ML-PBEsol gives Sc3Mn4Sn3Bi6P6 (P4mm) a shear modulus of 35.1 GPa.

ML-r2SCAN predicts that Al8Ag4GeS10O4 (R-3m) has a shear modulus of 28.8 GPa.

ML-r2SCAN+U+rVV10 gives NaTl2UCl6 (C2/m) a hole mass of 21.0 m_e.

ML-r2SCAN gives non-crystalline SiO2-SrO-CaO (26 mol% SrO and 6 mol% CaO, balance SiO2) (remark: a learned potential made the glass) a static dielectric constant of 7.07.

ML-r2SCAN+rVV10 predicts that amorphous Ca59Si28Al13 oxide (remark: a learned potential made the glass) has a formation energy of -3.26 eV/atom.

ML-HSE06 gives MnAsF4 (I41/amd) an electronic permittivity of 3.04.

ML-r2SCAN with HSE06 band edges gives a missing Ag atom in ErAgS2 (Pnma) (in the growth that favours it most) (remark: further charges may be stable) a formation energy with Fermi level in mid gap of -0.20 eV.

ML-r2SCAN predicts that K5RbAsTe2 (Amm2) has an electronic permittivity by r2SCAN of 4.49.